According to ML-r2SCAN+rVV10 with HSE06 band edges, Na(110) on YAlO3(010) (orthorhombic perovskite structure) has a ΦBn of 3.02 eV.
At the ML-r2SCAN+rVV10 with HSE06 band edges level, 1L-TiS3/NbC (100) (remark: this method failed a lab check) shows a ΦBn of 0.11 eV.
According to ML-r2SCAN+rVV10, Pm-3m LiTl(110) on Pm-3m SrTiO3(100) (remark: this method failed a lab check) has a separation work of 1.34 J m-2.
At the ML-DFT (r2SCAN) level, AlGa4LuLa2O12 (space group I4_1/acd) shows a static εr of 15.4.
According to ML-r2SCAN+rVV10, the AgInTe2 (110) [I-42d]/Ba2In2O5 (100) [Ima2] interface (remark: this method failed a lab check) has a separation work of 1.56 J m-2.
At the ML-DFT (r2SCAN) level, amorphous GeSiTeSe (atomic ratio Ge:Si:Te:Se = 17:38:7:38) (remark: a learned potential made the glass) shows a DC dielectric constant of 11.4.
According to ML-DFT (r2SCAN), the (20-1) surface of CsNaCd3O4 (space group Cm) (from the bulk band edges) has a valence band maximum below the vacuum level of 3.84 eV.
According to ML-DFT-PBEsol, Ga3In5Ti4Sc6 (110) (space group I4mm) has a surface energy σ of 1.39 J m-2.